monolayer MoTe2 on Pd(110); ML-r²SCAN+rVV10 with HSE06 band edges (remark: this method failed a lab check); Schottky barrier Φn 0.85 eV
monolayer PdSe₂ on a Sb(0001) electrode; ML-r²SCAN+rVV10 with HSE06 band edges (remark: this method failed a lab check); Schottky barrier Φn 0.77 eV
monolayer α-In2Se3 (tetrahedral In down) on Co(0001); ML-r²SCAN+rVV10 with HSE06 band edges (remark: this method failed a lab check); Schottky barrier Φn 0.14 eV
monolayer GaTe on Pb(111); ML-r²SCAN+rVV10 with HSE06 band edges (remark: this method failed a lab check); Schottky barrier Φn 0.44 eV